Machine-learning estimates, not calculations

ML-r2SCAN+rVV10 run on NbSe₂(0001)/TiSi₂(001) (Fddd) finished: ideal work of separation = 1.23 J m⁻²
ML-r2SCAN+rVV10 run on CuS(0001)/ZrRu(110) finished: ideal work of separation = 3.69 J m⁻²
ML-r2SCAN+rVV10 run on CaSe(100)/Hf₂N₂S(0001) finished: ideal work of separation = 0.66 J m⁻²
ML-r2SCAN+rVV10 run on P6/mmm AlB2(10-11) on Pmc21 InGaN2(100) [wurtzite (11-20)] (remark: this method failed a lab check: work of separation) finished: ideal work of separation = 2.38 J m⁻²
ML-r2SCAN+rVV10 run on P63/mmc Mg(0001) on I-42d ZnSnP2(101) (remark: this method failed a lab check: work of separation) finished: ideal work of separation = 1.29 J m⁻²
ML-r2SCAN+rVV10 run on YPt₃(100)/CaCd₂Sb₂(0001) (remark: this method failed a lab check: work of separation) finished: ideal work of separation = 2.28 J m⁻²
ML-r2SCAN+rVV10 run on CuAl₂(110)/wurtzite CuI(101̄0) (remark: this method failed a lab check: work of separation) finished: ideal work of separation = 0.91 J m⁻²
ML-r2SCAN+rVV10 run on I4/mcm V5Si3(100) on P213 CoSi(110) finished: ideal work of separation = 4.12 J m⁻²
ML-r2SCAN+rVV10 run on Pm-3m ScPt(110) on I41/amd Mo2N(001) finished: ideal work of separation = 2.86 J m⁻²
ML-r2SCAN+rVV10 run on Cu(110)/Nb₅N₆(101̄0) finished: ideal work of separation = 3.05 J m⁻²
ML-r2SCAN+rVV10 run on PtGe(001)/FeCo(110) finished: ideal work of separation = 2.88 J m⁻²
ML-r2SCAN+rVV10 run on RuAl(110) on a BaO-terminated cubic perovskite-structured BaSnO₃(001) substrate (remark: this method failed a lab check: a work of adhesion's change between two substrates) finished: ideal work of separation = 0.73 J m⁻²
ML-r2SCAN+rVV10 run on Rh₂P(111)/Ti₃InN(111) finished: ideal work of separation = 3.69 J m⁻²
ML-r2SCAN+rVV10 run on Rh(110)/NaYS₂(101̄4) (remark: this method failed a lab check: work of separation) finished: ideal work of separation = 2.12 J m⁻²
ML-r2SCAN+rVV10 run on ThRh₃(111)/LuIr₂(111) finished: ideal work of separation = 3.9 J m⁻²
ML-r2SCAN+rVV10 run on Ag(111) on CaWO4(001) (scheelite structure) (remark: this method failed a lab check: a work of adhesion's change between two substrates) finished: ideal work of separation = 0.47 J m⁻²
ML-r2SCAN+rVV10 run on NaYS₂(0001)/SrMg₂Sb₂(0001) finished: ideal work of separation = 0.47 J m⁻²
ML-r2SCAN+rVV10 run on BaAg₂(112)/IrO₂(100) finished: ideal work of separation = 2.73 J m⁻²
ML-r2SCAN+rVV10 run on P42/mnm RuO2(110) on I41md TaP(103) finished: ideal work of separation = 1.8 J m⁻²
ML-r2SCAN+rVV10 run on Y₂C(0001)/DyH₂(110) finished: ideal work of separation = 1.34 J m⁻²
ML-r2SCAN+rVV10 run on PdCu₃(100)/Ta₂GaC(0001) finished: ideal work of separation = 4.82 J m⁻²
ML-r2SCAN+rVV10 run on ZrMo₂(110)/Nb₃Sn(110) finished: ideal work of separation = 6.23 J m⁻²
ML-r2SCAN+rVV10 run on Fm-3m Cu(111) on I-42m Cu2CdGeTe4(001) (remark: this method failed a lab check: work of separation) finished: ideal work of separation = 1.34 J m⁻²
ML-r2SCAN+rVV10 run on Rh(111)/InTe(110) finished: ideal work of separation = 2.17 J m⁻²
ML-r2SCAN+rVV10 run on Ti(0001) on a B-type pentoxide-structured Nb₂O₅(111) substrate (remark: this method failed a lab check: a work of adhesion's change between two substrates) finished: ideal work of separation = 3.82 J m⁻²
ML-r2SCAN+rVV10 run on CuInSe₂(110)/BiInO₃(100) finished: ideal work of separation = 0.95 J m⁻²
ML-r2SCAN+rVV10 run on AlB2-type YSi₂(101̄1)/TaN(101̄1) (P6̄m2) finished: ideal work of separation = 3.32 J m⁻²
ML-r2SCAN+rVV10 run on KCuO₂(010)/CuGaSe₂(101) finished: ideal work of separation = 0.31 J m⁻²
ML-r2SCAN+rVV10 run on fcc Co(111)/BaCu₂O₂(100) (remark: this method failed a lab check: work of separation) finished: ideal work of separation = 1.36 J m⁻²
ML-r2SCAN+rVV10 run on RbO(011)/K₂Se(111) finished: ideal work of separation = 0.4 J m⁻²
ML-r2SCAN+rVV10 run on Be(0001) on Si-ended Ti3SiC2(0001) (312 MAX structure) (remark: this method has passed no lab check, and failed one on pairs that react) finished: ideal work of separation = 2.56 J m⁻²
ML-r2SCAN+rVV10 run on Pnma PtGe(101) on P42/mnm ZnF2(110) (remark: this method failed a lab check: work of separation) finished: ideal work of separation = 0.66 J m⁻²